None of the values below was calculated or measured; each is a machine-learned estimate of what the named method would yield. Some random noise has been added.

Here the E_bind (neutral defects, positive means attraction) for a N_{Si}-C_{i} pair in elemental silicon (Si) is given by surrogate DFT-HSE06 as about 2.70 eV.
With exchange and correlation described by surrogate DFT-HSE06, the trapping energy (energy released when the neutral cluster binds one more neutral interstitial) for the complex formed when one Nb atom in an interstitial position joins the vacancy-centred As2V cluster in α-Ge is 2.4 eV.
Turning to Cl on Ge's site next to interstitial Cr in diamond-cubic Ge (Fd-3m), the surrogate DFT-HSE06 binding energy E$_b$ for neutral pair from neutral constituents (energy released on pairing) amounts to 1.9 eV.
For Cr_Si–Ag_Si in diamond cubic silicon, we find the surrogate DFT-HSE06 binding energy Eb for neutral pair from neutral constituents (positive = bound) to be about 0.6 eV.
For the E$_{bind}$ for neutral defects (positive = bound) of a pair made of a substitutional Mo impurity and a substitutional Sn impurity in diamond cubic silicon, surrogate DFT-HSE06 yields about 0.2 eV.
For reference, the surrogate DFT-HSE06 total binding energy for a cluster of one Se and one B substituted next to a vacancy in diamond-cubic germanium (remark: all defects neutral) is 2.3 eV.
The entry for the Ag_{i}-Co_{Ge} associate in diamond-cubic Ge (Fd-3m) records the surrogate DFT-HSE06 binding energy E_b (> 0 is attractive) for neutral pair from neutral constituents as 1.63 eV.
